Estimates, from a fitted model

Columns: ML-estimated melting point [kelvin]; ML-estimated enthalpy of formation [eV/at.]; ML-estimated total thermal conductivity [W/(m K)]
SrCuCl4: 861 -1.8 1.17
SbF5: 374 -2.3 2.57
Mg3Se (R32): 1267 -0.67 21.1
Na3BF6 (P2_1/c): 831 -3.1 1.92
Bi2Rh3SeTe: 1194 -0.34 5.6
ErCd3: 1166 -0.32 38.1
Ni2Sn: 1326 -0.23 29.7
Cl4CuFe: 618 -1.0 1.80
CuPd2: 1484 -0.08 88
TcClO4: 421 -0.9 2.54
Ce0.25Ho0.75Sc0.88Sb: 2053 -1.0 4.81
CaPd: 1325 -0.66 123
Rb2LaCl5: 950 -2.5 0.86
LuHfC2: 3218 -0.8 22.0
Tl2Sn(PS3)2: 817 -0.42 0.61
LaB3: 2753 -0.57 40.7